crystal	symmetry	method	remark	highest zone-center phonon frequency [cm⁻¹]
Sc3AlN	Pm-3m	ML-r2SCAN meta-GGA	without LO-TO splitting	511
Cd4 Ge2 P14 Ra3 Si6	P63/mmc, No. 194	ML-r2SCAN meta-GGA	without LO-TO splitting	518
Hf1 O7 P2	Pnnm, No. 58	ML-r2SCAN meta-GGA	without LO-TO splitting	1309
O4 Pd1 Te4 Ti5	R-3m, No. 166	ML-r2SCAN meta-GGA	without LO-TO splitting	550
Cr1 Mo1 O6 Ti1	P42nm, No. 102	ML-r2SCAN+U	without LO-TO splitting	804
BaSnSiS4	P-1	ML-r2SCAN+rVV10	without LO-TO splitting	562
O40 Os1 Sn4 Ti15	P-1, No. 2	ML-r2SCAN meta-GGA	without LO-TO splitting	804
Ca1 Ge4 Mg1 O14 Sr4	P1, No. 1	ML-r2SCAN meta-GGA	without LO-TO splitting	842
C2 Ga1 Sb1 Zr3	R3m, No. 160	ML-r2SCAN meta-GGA	without LO-TO splitting	574
Be2 K2 Nd6 O21 Sb2 Si2	R3m, No. 160	ML-r2SCAN meta-GGA	without LO-TO splitting	1004
Ge3 Hf1 Mg7 Mo3 O21	Cc, No. 9	ML-PBEsol+U	without LO-TO splitting	806
B2 Ca1 H8	P-4n2, No. 118	ML-r2SCAN meta-GGA	without LO-TO splitting	2536
V3Ga	Pm-3n	ML-r2SCAN meta-GGA	without LO-TO splitting	275
C3H9Cl2PPt	P21/c	ML-r2SCAN+rVV10	without LO-TO splitting	3251
FePt2	Fd-3m	ML-r2SCAN meta-GGA	without LO-TO splitting	235
Pt3 Se8 Ta2	Pbam, No. 55	ML-r2SCAN meta-GGA	without LO-TO splitting	268